Machine-learning estimates, not calculations

ML-r²SCAN+rVV10 gives hexagonal AuSn(10-10) on tetragonal germanium dioxide (100) (remark: this method failed a lab check: work of separation) a work of separation W_sep of 0.61 J/m2.